Q: What does ML-r²SCAN+rVV10 give for C<sub>9</sub>H<sub>4</sub>S<sub>4</sub> (C2/c, #15)?
A: The shear modulus is 6 GPa.

Task: estimate the ML-r²SCAN+rVV10 result for LiHgPaCl<sub>6</sub> (P-31c, #163).
Answer: estimated energy gap 1.1 eV

Q: What does ML-r²SCAN+rVV10 give for TiTaS<sub>4</sub> (P2/m, #10)?
A: The estimated energy gap is 0.0 eV.

Task: estimate the ML-r²SCAN+U result for a (11-20)-oriented surface of Ba<sub>2</sub>(OH)<sub>2</sub>BrCl (P3m1, #156).
Answer: IP 5.7 eV